Estimated by a model fitted to DFT

1. cubic NbIr3(111)/cubic Co2FeSi(110) junction: surrogate r²SCAN+rVV10 work of separation 4.8 J/m²
2. cubic Co(111)/orthorhombic Li2PdO2(001) junction: surrogate r²SCAN+rVV10 (remark: this method failed a lab check: work of separation) work of separation 1.01 J/m²
3. tetragonal W2B(211)/orthorhombic LaRh(010) junction: surrogate r²SCAN+rVV10 work of separation 2.84 J/m²
4. orthorhombic Cr3C2(001)/cubic V3Sn(100) junction: surrogate r²SCAN+rVV10 work of separation 4.61 J/m²
5. TiSi2(111) (Fddd)/hexagonal VB2(10-11) junction: surrogate r²SCAN+rVV10 work of separation 2.47 J/m²
6. cubic Nb3Ge(110)/cubic Ni3Si(100) junction: surrogate r²SCAN+rVV10 work of separation 4.8 J/m²
7. I4/mcm CoSn2(110) on Im-3m Mo(110): surrogate r²SCAN+rVV10 work of separation 3.39 J/m²
8. rhombohedral Sb(0001)/cubic MgSe(100) junction: surrogate r²SCAN+rVV10 (remark: this method failed a lab check: work of separation) work of separation 0.37 J/m²
9. cubic ThGe(100)/cubic Pt(100) junction: surrogate r²SCAN+rVV10 work of separation 4.33 J/m²
10. film of Sr(111) on CoSi2(111): surrogate r²SCAN+rVV10 (remark: this method has passed no lab check, and failed one on pairs that react) work of separation 2.21 J/m²
11. cubic NiSi2(110)/cubic NbRh3(100) junction: surrogate r²SCAN+rVV10 work of separation 4.35 J/m²
12. cubic Ti3AlN(100)/trigonal Ba3MgNb2O9(01-11) junction: surrogate r²SCAN+rVV10 (remark: this method failed a lab check: work of separation) work of separation 3.33 J/m²
13. cubic Cu(100)/tetragonal Cr5B3(001) junction: surrogate r²SCAN+rVV10 work of separation 4.04 J/m²
14. cubic Ag(110)/orthorhombic CaZrO3(100) junction: surrogate r²SCAN+rVV10 (remark: this method failed a lab check: work of separation) work of separation 0.92 J/m²
15. R-3m Ti8C5(0001) on Fd-3m LaPt2(111): surrogate r²SCAN+rVV10 work of separation 3.35 J/m²
16. tetragonal CuInSe2(101)/tetragonal AgInS2(101) junction: surrogate r²SCAN+rVV10 work of separation 1.28 J/m²